Approximate values from a learned model for materials that may not exist (not simulated directly):

ML-HSE06+SOC run on GaAs/In0.375Al0.625P, coherently strained to (001)-oriented GaAs0.125P0.875 (remark: this method failed a lab check) finished: band offset CBM(In0.375Al0.625P) − CBM(GaAs) = -0.34 eV
ML-HSE06+SOC run on In0.4375Al0.125Ga0.4375As/InP on GaAs(001) (remark: this method failed a lab check) finished: band offset CBM(InP) − CBM(In0.4375Al0.125Ga0.4375As) = 0.05 eV
ML-HSE06+SOC run on InP/Zn0.5625Cd0.3125Mg0.125S0.625Se0.375 on InP(001) (remark: this method failed a lab check) finished: band offset CBM(Zn0.5625Cd0.3125Mg0.125S0.625Se0.375) − CBM(InP) = 0.22 eV
ML-HSE06+SOC run on ZnS0.6875Te0.3125/GaAs on GaAs(001) (remark: this method failed a lab check) finished: band offset CBM(GaAs) − CBM(ZnS0.6875Te0.3125) = -0.18 eV
ML-HSE06+SOC run on In0.0625Ga0.9375Sb/In0.1875Al0.625Ga0.1875Sb on GaSb(001) (remark: this method failed a lab check) finished: band offset CBM(In0.1875Al0.625Ga0.1875Sb) − CBM(In0.0625Ga0.9375Sb) = 0.50 eV
ML-HSE06+SOC run on In0.8125Ga0.1875P/Al0.625Ga0.375Sb, coherently strained to (110)-oriented AlSb (remark: this method failed a lab check) finished: band offset CBM(Al0.625Ga0.375Sb) − CBM(In0.8125Ga0.1875P) = 1.23 eV
ML-HSE06+SOC run on In0.3125Ga0.6875P/Zn0.6875Cd0.3125Se0.25Te0.75 on InP(001) (remark: this method failed a lab check) finished: band offset CBM(Zn0.6875Cd0.3125Se0.25Te0.75) − CBM(In0.3125Ga0.6875P) = 0.34 eV
ML-HSE06+SOC run on Zn0.5Mg0.5S0.625Se0.375/GaAs0.4375P0.1875Sb0.375 on In0.625Ga0.375P(001) (remark: this method failed a lab check) finished: band offset CBM(GaAs0.4375P0.1875Sb0.375) − CBM(Zn0.5Mg0.5S0.625Se0.375) = -0.17 eV